All values below are estimates from a machine-learned model of what the named method would give, not calculations or measurements. Some random noise has been added.

If you need the solute segregation energy (energy with the dopant at its preferred interface site less that with it in the semiconductor) for an interstitial Hf atom at the interface of Ge(001) with an overlayer of amorphous Sc0.9Si0.1O1.55 (remark: an idealized interface; a learned potential made the glass), ML-r2SCAN gives -6.91 eV.
Our ML-r2SCAN estimate of the solute segregation energy (energy with the dopant at its preferred interface site less that with it in the semiconductor) for the Mn interstitial in the interfacial region of Rh/Si(001) (remark: an idealized interface) is -1.22 eV.
The predicted relaxed adhesion energy (work per area to split the interface, minimized over which surface keeps the impurity) for the Na(110)-on-LaAlO3(11-20) (rhombohedral perovskite structure) interface carrying 6.2e14 atoms/cm² of O (remark: this method failed a lab check: a work of adhesion's change between two substrates), using ML-r2SCAN+rVV10, is about 1.00 J/m2.
The table lists the ML-HSE06 pair binding energy (neutral charge states, negative if unbound) for La substituting for Te as a nearest neighbour of the Hf adatom in monolayer MoTe2 as about 0.3 eV.
Q: What is the ML-r2SCAN segregation energy per atom (most stable interface position minus a position inside the semiconductor) for a substitutional Sb atom located at the Si(001)/amorphous Lu0.8Ti0.2O1.6 boundary (remark: an idealized interface; a learned potential made the glass)? A: about -0.4 eV.
Our ML-r2SCAN estimate of the work of separation after relaxation for an interface holding 3.5e14 B atoms per square centimetre between Al3Sc(111) and C49-type TiSi2(001) (remark: not checked against measurements) is about 1.9 J/m2.
Note that the ML-HSE06 interstitial trapping energy for Li at an interstitial site attached to the Bi3V cluster in germanium (remark: all defects neutral) is 1.0 eV.
Result for one Cu atom in place of a host Ge atom adjacent to one W atom in place of a host Si atom in SiGe, ML-HSE06 level, complex binding energy (sum of the two neutral formation energies minus that of the neutral pair): 1.01 eV.
The association energy (energy released on pairing, with all species neutral) obtained with ML-HSE06 for the Ru_W substitutional defect directly beside Si at a site normally held by S in WS2 (P63/mmc) is about 1.3 eV.
With the ML-r2SCAN+rVV10 functional, the relaxed adhesion energy (work per area to split the interface, minimized over which surface keeps the impurity) for TaN-ended ε-Fe2N-type Ta2N(-12-11) coated with Ag(111), with an amount of C equivalent to 1/2 ML at the boundary (remark: this method has passed no lab check, and failed one on pairs that react) works out to 1.5 J/m².
Method: ML-r2SCAN; property: bulk-to-interface segregation energy; structure: the C_Si substitutional defect at the SiGe(001) face beneath a layer of LuSi (remark: an idealized interface); value: about 0.2 eV.
At the ML-HSE06 level, the pairwise binding energy for a single H atom replacing Si and N on the Si sublattice on neighbouring sites in SiGe (F-43m) (remark: all defects neutral) is 1.0 eV.
This section concerns the Sc_i defect at the interface of Si(001) with an overlayer of Zn (remark: an idealized interface), whose dopant segregation energy in ML-r2SCAN is -2.4 eV.
If you need the energy of segregation (dopant at the optimal interface site minus dopant in the semiconductor) for the Ti_i defect at the SiGe(001) face beneath a layer of YSn3 (remark: an idealized interface), ML-r2SCAN gives -1.22 eV.
In the case of an interstitial N atom trapped by the Mg3V cluster in Si (Fd-3m), the capture energy (drop in energy on adding one neutral interstitial to the neutral cluster) from ML-HSE06 is 4.22 eV.
Within ML-HSE06, the complex binding energy (sum of the two neutral formation energies minus that of the neutral pair) for an extra Ru atom between lattice sites paired with substitutional Na on the Si site at nearest-neighbour distance in HfSiO4 comes to 7.8 eV.
